Compound, Space group, Method, Shear modulus G [GPa]
Hf3CdGa7B7, P3m1, ML-DFT-PBEsol, 61